Approximate values from a learned model for possibly hypothetical materials (not calculations):

[ML-r2SCAN meta-GGA] K2Mo7O22 (space group Pm): modulus of rigidity (G) = 24.6 GPa